# Estimates from a network trained on simulations for materials that may not exist

According to ML-r2SCAN, glassy WMgSi (atomic ratio W:Mg:Si = 61:19:20) (remark: a learned potential made the glass; the modulus is about 15% above a fully relaxed glass's) has a modulus of elasticity in tension of 165 GPa.
According to ML-r2SCAN+rVV10, Ti–Ta–O glass (26.5 at.% Ti, 5.8 at.% Ta and 67.6 at.% O) (remark: a learned potential made the glass) has a modulus of elasticity in tension of 116 GPa.
According to ML-r2SCAN+rVV10, Si–Zr–O–N glass (37.3 at.% Si, 1.2 at.% Zr, 30.8 at.% O and 30.8 at.% N) (remark: a learned potential made the glass) has a modulus of elasticity in tension of 163 GPa.
At the ML-r2SCAN+rVV10 level, AgTeSe glass (atomic ratio Ag:Te:Se = 4:78:18) (remark: a learned potential made the glass) shows a modulus of elasticity in tension of 20.3 GPa.
At the ML-r2SCAN+rVV10 level, amorphous Nb53Ti32La15 oxide (remark: a learned potential made the glass) shows a modulus of elasticity in tension of 86 GPa.
At the ML-r2SCAN+rVV10 level, Bi–W–O glass (27.6 at.% Bi, 7.8 at.% W and 64.7 at.% O) (remark: a learned potential made the glass) shows a modulus of elasticity in tension of 42.0 GPa.
According to ML-r2SCAN+rVV10, amorphous Ge27P11Se53S9 (remark: a learned potential made the glass) has a modulus of elasticity in tension of 17.5 GPa.
At the ML-r2SCAN+rVV10 level, Ta–W–O glass (19.5 at.% Ta, 8 at.% W and 72.6 at.% O) (remark: a learned potential made the glass) shows a modulus of elasticity in tension of 68 GPa.
At the ML-r2SCAN+rVV10 level, Si–Ca–O–N glass (37.8 at.% Si, 1.6 at.% Ca, 27.3 at.% O and 33.3 at.% N) (remark: a learned potential made the glass) shows a modulus of elasticity in tension of 168 GPa.
According to ML-r2SCAN+rVV10, BOH glass (atomic ratio B:O:H = 56:13:31, mass density 2.215 g cm⁻³) (remark: a learned potential made the glass) has a modulus of elasticity in tension of 234 GPa.
According to ML-r2SCAN+rVV10, Al–Si–O–N glass (21.7 at.% Al, 20.1 at.% Si, 29.1 at.% O and 29.1 at.% N) (remark: a learned potential made the glass) has a modulus of elasticity in tension of 185 GPa.
According to ML-r2SCAN+rVV10, W–Sc–O glass (17.4 at.% W, 12.1 at.% Sc and 70.5 at.% O) (remark: a learned potential made the glass) has a modulus of elasticity in tension of 56 GPa.
According to ML-r2SCAN+rVV10, amorphous Ta70Pb16Hf14 oxide (remark: a learned potential made the glass) has a modulus of elasticity in tension of 81 GPa.
At the ML-r2SCAN level, amorphous Si59P15S21Co5 (remark: a learned potential made the glass; the modulus is about 15% above a fully relaxed glass's) shows a modulus of elasticity in tension of 69 GPa.
At the ML-r2SCAN+rVV10 level, amorphous Hf51La25Zr16Al8 oxide (remark: a learned potential made the glass) shows a modulus of elasticity in tension of 122 GPa.
At the ML-r2SCAN+rVV10 level, BN glass (atomic ratio B:N = 51:49, mass density 2.440 g cm⁻³) (remark: a learned potential made the glass) shows a modulus of elasticity in tension of 240 GPa.
According to ML-r2SCAN+rVV10, Al–Ti–O glass (21 at.% Al, 15.8 at.% Ti and 63.2 at.% O) (remark: a learned potential made the glass) has a modulus of elasticity in tension of 145 GPa.
According to ML-r2SCAN+rVV10, AlAsTe glass (atomic ratio Al:As:Te = 34:37:29) (remark: a learned potential made the glass) has a modulus of elasticity in tension of 39.7 GPa.
At the ML-r2SCAN+rVV10 level, Sn–Al–In–O glass (27 at.% Sn, 3.8 at.% Al, 3.8 at.% In and 65.4 at.% O) (remark: a learned potential made the glass) shows a modulus of elasticity in tension of 131 GPa.
According to ML-r2SCAN+rVV10, AlSiTeSe glass (atomic ratio Al:Si:Te:Se = 11:41:20:28) (remark: a learned potential made the glass) has a modulus of elasticity in tension of 35.2 GPa.
At the ML-r2SCAN+rVV10 level, amorphous Si16As16Se68 (remark: a learned potential made the glass) shows a modulus of elasticity in tension of 12.4 GPa.
According to ML-r2SCAN+rVV10, amorphous Nb42Ni32La18Ge8 oxide (remark: a learned potential made the glass) has a modulus of elasticity in tension of 84 GPa.
According to ML-r2SCAN+rVV10, amorphous Ti76Si24 oxide (remark: a learned potential made the glass) has a modulus of elasticity in tension of 99 GPa.
According to ML-r2SCAN+rVV10, Ti–Bi–In–O glass (23.6 at.% Ti, 8.5 at.% Bi, 3.2 at.% In and 64.7 at.% O) (remark: a learned potential made the glass) has a modulus of elasticity in tension of 98 GPa.
At the ML-r2SCAN+rVV10 level, GeS glass (atomic ratio Ge:S = 51:49) (remark: a learned potential made the glass) shows a modulus of elasticity in tension of 37.2 GPa.
According to ML-r2SCAN+rVV10, GeSiAs glass (atomic ratio Ge:Si:As = 21:65:14) (remark: a learned potential made the glass) has a modulus of elasticity in tension of 88 GPa.
According to ML-r2SCAN+rVV10, B–Ta–O glass (19.5 at.% B, 14.7 at.% Ta and 65.9 at.% O) (remark: a learned potential made the glass) has a modulus of elasticity in tension of 63 GPa.
At the ML-r2SCAN+rVV10 level, Zn–Mg–Al–Ga–O glass (27.9 at.% Zn, 12.5 at.% Mg, 5.8 at.% Al, 1.9 at.% Ga and 51.9 at.% O) (remark: a learned potential made the glass) shows a modulus of elasticity in tension of 101 GPa.
At the ML-r2SCAN+rVV10 level, GeTeS glass (atomic ratio Ge:Te:S = 26:58:16) (remark: a learned potential made the glass) shows a modulus of elasticity in tension of 19.9 GPa.
At the ML-r2SCAN+rVV10 level, InAsSe glass (atomic ratio In:As:Se = 38:37:25) (remark: a learned potential made the glass) shows a modulus of elasticity in tension of 40.4 GPa.
According to ML-r2SCAN+rVV10, amorphous As8Se82S10 (remark: a learned potential made the glass) has a modulus of elasticity in tension of 11.6 GPa.
At the ML-r2SCAN+rVV10 level, amorphous Si76B12Al12 oxide (remark: a learned potential made the glass) shows a modulus of elasticity in tension of 63 GPa.